Estimates, from a fitted model

For each compound: ML-estimated band gap energy [electron volts]; ML-estimated Debye characteristic temperature [K]; ML-estimated volume modulus [GPa]
Pb0.83Sn0.17S: 0.76, 200, 46.7
CuI2 (P-3m1): 1.5, 130, 17.2
Na3WCl0.6Br0.4O4: 4.9, 280, 37.4
Ga3Ge7K3O20: 4.9, 430, 78
Mg2Si0.5Ge0.5: 0.75, 520, 54
Cs3AgC3.76S4N4O0.24: 3.6, 140, 11.7
Sm2AsNiO6: 3.1, 450, 163
Rb2Ga2Ge0.6Sn0.4Se6: 2.1, 170, 19.4
MnTeFe2O7: 1.7, 500, 168
S0.92Se0.08: 2.5, 180, 10.2
Tl4Te3As: 0.40, 110, 23.8
WAg2Ti3La6O19: 2.8, 390, 140
K0.5SmAg0.5Se2: 1.7, 210, 45.6
Ag3NbSe4: 2.0, 160, 23.1
Hg12Ag2Co3GeO18: 1.9, 190, 93
Lu2La2SrO7: 5.4, 390, 132
Bi3BSO9: 3.3, 280, 62
ErIn3Se0.15S5.85: 1.4, 260, 69
In0.57Ga0.43As: 0.72, 270, 64
CoHSe2O6 (P2_1/c): 3.8, 310, 36.7
Cd9Sn2S12Hg6Te5: 1.3, 170, 45.1
CeBiP2O8: 3.3, 400, 95
Ag0.4875Na0.1625Bi0.45I2: 1.7, 110, 16.1
Rb3As2Cl9: 2.9, 180, 14.3